ML-HSE06 with spin–orbit coupling predicts that the interface of aluminum arsenide with AlₓGa₁₋ₓAs (x = 0.4375), (110) orientation, at the in-plane lattice constant of GaAs (remark: this method failed a lab check) has a conduction band offset Ec(Al₀.₄₃₇₅Ga₀.₅₆₂₅As) − Ec(AlAs) of 0.27 eV. ML-DFT (r2SCAN) gives the (201) surface of ScBiS4 [P2/c] an E_surf of 0.30 J m⁻². ML-DFT (r2SCAN) gives Sc₁₁Pt₄Ga₉ [Cmmm, No. 65] a formation enthalpy of -0.90 eV atom⁻¹. ML-DFT (r2SCAN) gives lanthanum hexaboride in contact with cadmium selenide (000-1) an interfacial energy σ of 0.28 J m⁻². ML-DFT (r2SCAN) gives a (20-1) slab of C₆H₄N₂O₇U [C2, No. 5] (from the bulk band edges) an ionisation energy of 7.60 eV. ML-DFT (r2SCAN) gives SiO₂/HfO₂ (amorphous, dipole layer: Mo oxide) (remark: a learned potential made the glass; this method failed a lab check; the HfO2 is largely crystalline) a ΔVth of -0.245 V. ML-DFT (r2SCAN) predicts that GdMg₃Zn₃BiO₉ [Pnma, No. 62] has an electronic dielectric permittivity εel (r2SCAN meta-GGA) of 4.45. an ML model of a dielectric-dependent hybrid with spin–orbit coupling gives the interface of lanthanum scandate with LaₓY₁₋ₓScO₃ (x = 0.5), (001) orientation, at the in-plane lattice constant of LaAl₀.₂₅Y₀.₇₅O₃ (remark: this method failed a lab check) a valence band offset Ev(LaScO₃) − Ev(La₀.₅Y₀.₅ScO₃) of -0.01 eV. ML-DFT (r2SCAN) gives a (111) slab of Th₃SnO₈ [P2/c, No. 13] an E_surf of 1.04 J m⁻². ML-r2SCAN+rVV10 predicts that the strontium bismuth tantalate (110)/potassium hexachloropalladate(IV) (100) interface (remark: this method failed a lab check) has an interfacial work of separation of 0.37 J m⁻². ML-DFT (r2SCAN) gives a single Zr ↔ W site swap in Zr₂ScMoW₂ [Cm, No. 8] (charge: 0) an energy required to interchange two atoms on nearby lattice sites of 0.41 eV. ML-HSE06 with spin–orbit coupling predicts that GaAs0.375P0.5Sb0.125/ZnS0.25Se0.75 on GaAs(001) (remark: this method failed a lab check) has a conduction band offset Ec(ZnS₀.₂₅Se₀.₇₅) − Ec(GaAs₀.₃₇₅P₀.₅Sb₀.₁₂₅) of -0.13 eV.